We used a machine-learned model to estimate what the named method would give for every value below; these are not calculations or measurements. Some random noise has been added.

The ML-predicted r2SCAN number for the relaxed interfacial work of separation of C-ended WC(0001) (tungsten carbide structure) covered first with 6.8 atoms/nm² of B and then with Pd(111) (remark: not checked against measurements) is 2.2 J/m2.
With ML-predicted HSE06, the defect-defect binding energy for the W interstitial adjacent to one S atom in place of a host O atom in rutile TiO2 (remark: all defects neutral) is 0.4 eV.
For the Bi(0001)/bixbyite-type Sc2O3(110) junction incorporating 3.7e14 C atoms per square centimetre (remark: not checked against measurements), we find the ML-predicted r2SCAN work of separation after relaxation to be 0.11 J/m².
What does ML-predicted HSE06 give for the association energy (energy released on pairing, with all species neutral) of the La-on-Ge substitution with the Y_Ge substitutional defect as its nearest neighbour in germanium? 2.4 eV.
The ML-predicted r2SCAN data give the segregation energy (minimum dopant energy over interface sites minus its energy within the semiconductor) for an interface between CaGe and Si(110) containing Mg on the Si sublattice (remark: an idealized interface) as -2.80 eV.
With exchange and correlation described by ML-predicted HSE06, the binding energy (drop in energy from two distant neutral defects to one neutral pair) for an interstitial vanadium atom directly beside Bi occupying one O site in TiO2 (P42/mnm) is about 1.0 eV.
Estimated interstitial-to-cluster binding energy for interstitial Mn attached to the dopant-decorated vacancy SbV in silicon (remark: all defects neutral) (ML-predicted HSE06): 3.0 eV.
The short answer is that the ML-predicted HSE06 incremental interstitial binding energy for a vacancy with two B on neighbouring lattice sites in Ge with an extra Al atom between lattice sites attached (remark: all defects neutral) is 5.8 eV.
Based on ML-predicted r2SCAN+rVV10, the relaxed work of separation (impurity left on the energetically preferred surface) for the CuAu(101)/cuprite-type Cu2O(111) stack with 2.2e14 atoms/cm² of O between the layers (remark: this method failed a lab check: a work of adhesion's change between two substrates) is estimated at 1.8 J/m2.
According to ML-predicted r2SCAN, the bulk-to-interface segregation energy for S substituting for Si at the boundary between Si(001) and a film of Yb (fcc) (remark: an idealized interface) equals -3.0 eV.
Q: What is the ML-predicted HSE06 pair stabilization energy (energy saved by combining two neutral defects into a neutral complex) for Ta at a site normally held by Ge in the first coordination shell of As substituting for Ge in SiGe (F-43m)? A: 0.2 eV.
Going by ML-predicted r2SCAN+rVV10, the work of separation (relaxed, with the impurity staying on whichever surface gives the lower energy) for Pt(001) deposited over O at 12.1 atoms per nm² on scheelite-type SrMoO4(112) (remark: this method failed a lab check: a work of adhesion's change between two substrates) should be about 0.4 J/m2.
The ML-predicted HSE06 result for the pair binding energy of a single Be atom replacing Ge and an extra Zn atom between lattice sites side by side in Ge (Fd-3m) (remark: all defects neutral) is 1.65 eV.
ML-predicted r2SCAN+rVV10 separation energy per unit area (after relaxation, impurity kept on the side that minimizes the energy) for the Mo(110)/Sr-ended orthorhombic perovskite-type SrHfO3(010) junction incorporating an amount of C equivalent to 0.44 ML (remark: this method failed a lab check: a work of adhesion's change between two substrates): 0.7 J/m².
Using ML-predicted r2SCAN, we find that the dopant segregation energy (best interface site relative to the semiconductor interior, negative if the interface is preferred) for interstitial Al at the interface of Si(110) with an overlayer of HfGe2 (remark: an idealized interface) is -2.30 eV.
